Approximate values from a learned model for possibly hypothetical materials.

Formula  Symmetry  Case  Theory  Remark  Result
HfNb  Cmcm  (111) face  ML-GGA-PBEsol  -  surface energy 2.07 J/m2
glassy Zn0.39Mg0.22Sn0.21In0.18O1.3  -  -  ML-r2SCAN+rVV10  a learned potential made the glass  density 5.72 g/cm³
ZnAlPS  Pmm2  (012) face, from the bulk band edges  ML-HSE  -  ionization energy 6.15 eV
SbPO3  P2_1/c  -  ML-r2SCAN+rVV10  -  mean lattice thermal conductivity with one isotope of each element at 300 K by the Boltzmann equation in r2SCAN 2.05 W/(m K)